Crystal, Functional, ΔG_seg (bulk → GB) [eV]
Li dissolved in Co (hcp) at 650 K, ML-r2SCAN meta-GGA, -0.19
aluminum containing dissolved iodine at 800 kelvin, ML-r2SCAN meta-GGA, -1.76
molybdenum containing dissolved thallium at 800 kelvin, ML-r2SCAN meta-GGA, -1.33
Se in Cu at 550 K, ML-r2SCAN meta-GGA, -0.82
Si dissolved in Co (hcp) at 600 K, ML-r2SCAN meta-GGA, -0.26
copper containing dissolved hafnium at 850 kelvin, ML-r2SCAN meta-GGA, -0.82
copper containing dissolved bismuth at 750 kelvin, ML-r2SCAN meta-GGA, -1.02
platinum containing dissolved aluminum at 900 kelvin, ML-r2SCAN meta-GGA, 0.01